A fitted model's guesses for possibly hypothetical materials

crystal	symmetry	method	electrical resistivity at 300 K [μΩ cm]
Zr5Ge3	P63/mcm	ML-r²SCAN	40.5
Y4PdIn	F-43m	ML-r²SCAN	230